Surrogate-model predictions for materials that may not exist

With ML-r2SCAN+rVV10, we obtain for Rb2MnP2S6 (P21/c) a shear elastic modulus of 10.9 GPa.

With ML-r2SCAN+D3, we obtain for melt-quenched amorphous gallium-selenium (25 at.% Ga and 75 at.% Se) (remark: a learned potential made the glass) a formation energy of -0.29 eV atom⁻¹.